RhW/HfO2 interface
functional: ML-r2SCAN meta-GGA
remark: a learned potential made the glass
unrelaxed W_sep: 2.35 J/m2

Mg3RuO5 (Pmn21)
functional: ML-HSE06 hybrid DFT
electron effective mass: 3.5 m₀

LaY2Al7 (Cmmm)
functional: ML-r2SCAN meta-GGA
estimated bandgap energy: 0.00 eV

a-In0.57Si0.28Al0.15O1.64
functional: ML-r²SCAN with HSE06's shift
remark: a learned potential made the glass; this method failed a lab check
estimated Tauc gap energy E_T: 3.21 eV

CaMg11Pd (C2/m)
functional: ML-r2SCAN meta-GGA
shear modulus: 21.4 GPa

SbO(AsO4) (P212121), C_Sb center
functional: ML-HSE06 hybrid DFT
remark: further charges may be stable
trap level E_t − E_v (−/0): 1.83 eV

CaV2O(P4O13)(P2O7) (C2/m), (110)-oriented surface, from the bulk band edges
functional: ML-r2SCAN meta-GGA
ionization potential (IP): 9.37 eV

Fd-3m La2Zr2O7(110) on Ia-3 Sc2O3(100)
functional: ML-r²SCAN+rVV10 with HSE06 band edges
valence band step from Sc2O3 to La2Zr2O7: 0.08 eV

GaSe monolayer contacted by Mo(111)
functional: ML-r²SCAN+rVV10
unrelaxed work of adhesion: 2.38 J/m2

Y2PtPdZn4 (Amm2)
functional: ML-r2SCAN meta-GGA
plasma energy ħω_p: 4.28 eV

stannite Cu2CdGeTe4(110)/cubic CaTe(100) junction, fit 2
functional: ML-r²SCAN+rVV10
remark: this method failed a lab check
work of separation per unit area: 0.41 J/m2

Ag3Sn on amorphous HfO2
functional: ML-r2SCAN meta-GGA
remark: a learned potential made the glass; this method failed a lab check
effective metal work function: 4.17 eV

NaGdHgF6 (P3)
functional: ML-r2SCAN meta-GGA
electron effective mass: 0.69 m₀

F4ZnS(10-14) (R-3m)
functional: ML-r2SCAN meta-GGA
F adsorption energy (r2SCAN): 1.02 eV

Ag(001) on Mo2N(001) (anti-anatase structure)
functional: ML-r²SCAN+rVV10
remark: this method failed a lab check
interface separation energy: 2.27 J/m2

Sm2O3–InAs interface
functional: ML-r²SCAN with hybrid band edges
remark: a learned potential made the glass; this method failed a lab check; 4f levels left out
ΔE_c (Sm2O3 relative to InAs): 2.89 eV

MnOs2Pd2Au3 (I4/mmm)
functional: ML-DFT (PBEsol)
resistivity ρ at 300 K: 19.2 μΩ cm

Ba5As2PO(010) (Cmc21), from the bulk band edges
functional: ML-r²SCAN+U
ionization potential (IP): 2.73 eV

amorphous Si53Ge23Hf18Ni6 oxide
functional: ML-r²SCAN+rVV10
remark: a learned potential made the glass
elastic modulus (E): 66 GPa

Rb4Na3F10 (I4/mmm)
functional: ML-HSE06 hybrid DFT
estimated bandgap energy: 0.04 eV

monolayer ZrS2 on CoSi2(111)
functional: ML-r²SCAN+rVV10 with HSE06 band edges
remark: this method failed a lab check
n-type barrier height: 0.40 eV

amorphous Ga57Ag28Zn15 oxide
functional: ML-r2SCAN meta-GGA
remark: a learned potential made the glass
static k value: 12.9

Sc2YbGa3 (Pmm2)
functional: ML-r²SCAN+rVV10
shear modulus: 52 GPa

V3Ga (Pm-3n), vanadium interstitial migration, path: the easiest
functional: ML-r²SCAN on a learned potential's paths
migration energy ΔE_m: 0.17 eV

Pd5CuHg3 (I4mm), neutral V_Pd center, Pd-rich
functional: ML-r2SCAN meta-GGA
defect formation energy: 0.58 eV

a-Ta0.79Pb0.14Si0.07O2.25
functional: ML-r2SCAN meta-GGA
remark: a learned potential made the glass
static k value: 18.0

CdGeAsP (Cc), Ga on Ge's site, in the growth that favours it most
functional: ML-r²SCAN with HSE06 band edges
remark: further charges may be stable
defect formation energy with E_F halfway between the VBM and CBM: 0.27 eV

HfSi on amorphous SiO2
functional: ML-r2SCAN meta-GGA
remark: a learned potential made the glass; this method failed a lab check
effective metal work function: 3.87 eV

Td-WTe2(001)/cubic Mo3Si(110) junction
functional: ML-r²SCAN+rVV10
remark: this method failed a lab check
work of separation per unit area: 1.89 J/m2

AgAlTi2O6 (Pbam)
functional: ML-r2SCAN meta-GGA
electronic part of the relative permittivity (ε_el): 5.08

Ba4PtCu(112) (P2/m)
functional: ML-r2SCAN meta-GGA
surface energy γ: 0.33 J/m2

KNaSrHfF8 (P1)
functional: ML-r2SCAN meta-GGA
hole effective mass m_h*: 24.0 m₀